amorphous W₂₇Ta₁₅As₅₈ by ML-r²SCAN with HSE06's shift (remark: a learned potential made the glass; this method failed a lab check) → predicted Tauc bandgap Eg 2.11 eV
amorphous Ti54Nb26Si12W8 oxide by ML-r²SCAN with HSE06's shift (remark: a learned potential made the glass; this method failed a lab check) → predicted Tauc bandgap Eg 4.09 eV
amorphous 42HfO₂·33.1SiO₂·10.5Y₂O₃·14.4BaO by ML-r²SCAN with HSE06's shift (remark: a learned potential made the glass; this method failed a lab check) → predicted Tauc bandgap Eg 5.86 eV
amorphous W90Fe10 oxide by ML-r²SCAN with HSE06's shift (remark: a learned potential made the glass; this method failed a lab check) → predicted Tauc bandgap Eg 3.94 eV
amorphous In24La46S30 by ML-r²SCAN with HSE06's shift (remark: a learned potential made the glass; this method failed a lab check) → predicted Tauc bandgap Eg 2.11 eV
amorphous Hf₂₄Sb₃₅Se₄₁ by ML-r²SCAN with HSE06's shift (remark: a learned potential made the glass; this method failed a lab check) → predicted Tauc bandgap Eg 1.26 eV
amorphous (ZrO₂)₀.₈₆₄(Y₂O₃)₀.₀₈(La₂O₃)₀.₀₅₇ by ML-r²SCAN with HSE06's shift (remark: a learned potential made the glass; this method failed a lab check) → predicted Tauc bandgap Eg 5.17 eV
amorphous (SnO₂)₀.₉₆₄(Ga₂O₃)₀.₀₃₆ by ML-r²SCAN with HSE06's shift (remark: a learned potential made the glass; this method failed a lab check) → predicted Tauc bandgap Eg 2.18 eV
amorphous Ge70Se30 by ML-r²SCAN with HSE06's shift (remark: a learned potential made the glass; this method failed a lab check) → predicted Tauc bandgap Eg 0.50 eV
amorphous Ta75Ti20Co5 oxide by ML-r²SCAN with HSE06's shift (remark: a learned potential made the glass; this method failed a lab check) → predicted Tauc bandgap Eg 4.39 eV
amorphous Ta44La39Al17 oxide by ML-r²SCAN with HSE06's shift (remark: a learned potential made the glass; this method failed a lab check) → predicted Tauc bandgap Eg 5.10 eV
amorphous Ti40Hf31Al29 oxide by ML-r²SCAN with HSE06's shift (remark: a learned potential made the glass; this method failed a lab check) → predicted Tauc bandgap Eg 4.24 eV
amorphous Ni50Y38Ca12 oxynitride with 54% N by ML-r²SCAN with HSE06's shift (remark: a learned potential made the glass; this method failed a lab check) → predicted Tauc bandgap Eg 2.86 eV
amorphous 75BaO·21ZnO·4WO₃ by ML-r²SCAN with HSE06's shift (remark: a learned potential made the glass; this method failed a lab check) → predicted Tauc bandgap Eg 3.60 eV
amorphous Ti66W24Ge10 oxide by ML-r²SCAN with HSE06's shift (remark: a learned potential made the glass; this method failed a lab check) → predicted Tauc bandgap Eg 4.02 eV
amorphous In₁₈Sn₁₁Ge₁₇Se₅₄ by ML-r²SCAN with HSE06's shift (remark: a learned potential made the glass; this method failed a lab check) → predicted Tauc bandgap Eg 0.94 eV
amorphous 38.9La₂O₃·44.4HfO₂·16.7SiO₂ by ML-r²SCAN with HSE06's shift (remark: a learned potential made the glass; this method failed a lab check) → predicted Tauc bandgap Eg 5.51 eV
amorphous Ta₀.₅₅Y₀.₄₅O₀.₉₆₂N₀.₇₂₆ by ML-r²SCAN with HSE06's shift (remark: a learned potential made the glass; this method failed a lab check) → predicted Tauc bandgap Eg 3.42 eV
amorphous Hf87Al13 oxynitride with 34% N by ML-r²SCAN with HSE06's shift (remark: a learned potential made the glass; this method failed a lab check) → predicted Tauc bandgap Eg 3.63 eV
amorphous (SiO₂)₀.₉₂₅(B₂O₃)₀.₀₄₃(Al₂O₃)₀.₀₃₂ by ML-r²SCAN with HSE06's shift (remark: a learned potential made the glass; this method failed a lab check) → predicted Tauc bandgap Eg 7.83 eV
amorphous Ga₁₆Si₅₀Se₃₄ by ML-r²SCAN with HSE06's shift (remark: a learned potential made the glass; this method failed a lab check) → predicted Tauc bandgap Eg 1.40 eV
amorphous Si50La46B4 oxide by ML-r²SCAN with HSE06's shift (remark: a learned potential made the glass; this method failed a lab check) → predicted Tauc bandgap Eg 6.31 eV
amorphous Si₀.₉₇Hf₀.₀₃O₁.₅₅₆N₀.₂₉₆ by ML-r²SCAN with HSE06's shift (remark: a learned potential made the glass; this method failed a lab check) → predicted Tauc bandgap Eg 5.58 eV
amorphous (Nb₂O₅)₀.₈₄₈(Li₂O)₀.₀₅₇(HfO₂)₀.₀₉₅ by ML-r²SCAN with HSE06's shift (remark: a learned potential made the glass; this method failed a lab check) → predicted Tauc bandgap Eg 4.17 eV